Estimates from a network trained on simulations for real and hypothetical materials.

LiKW3O10 (P-1) by ML-r²SCAN+SOC => SOC-corrected r2SCAN band gap 3.54 eV
Sr2AgGe (Pmc2_1) by ML-r²SCAN => reflectance at 550 nm 46.6 %
C7H16IN3O4 (P-1) by ML-r²SCAN+SOC => valence-band spin-splitting constant 0.0000 eV Å
TiSn3Bi4F28 (P21) by ML-r²SCAN => largest shear piezoelectric strain coefficient 7.6 pC/N
EuTa2S6 (C2/c) by ML-r²SCAN => vibrational free energy at 1000 K -362 meV/atom
TiSi2(010) (Fddd)/NbRh3(100) by ML-r²SCAN+rVV10 => ΔΦ (film relative to the substrate) -0.20 eV
GaNbMoO7 (Cm) by ML-r²SCAN+rVV10 => predicted band gap with SOC 2.30 eV
LaYB4PtRh4 (Fmmm) by ML-r²SCAN => reflectance at 550 nm 48.4 %
Mg4Mn3Co2W9N18 (P-1) by ML-r²SCAN => energy of the lowest non-ferromagnetic order relative to the ferromagnetic state -97 meV per magnetic atom
PrLuSe3 (Cmcm) by ML-r²SCAN+rVV10 => vibrational free energy at 200 K -7.9 meV/atom
Hf8In4Pd9Au27 (P4/mmm) by ML-r²SCAN => universal anisotropy factor AU 0.68
BaAg2HfS4 (001) (I-42m), from the bulk band edges by ML-HSE => electron affinity χ 3.83 eV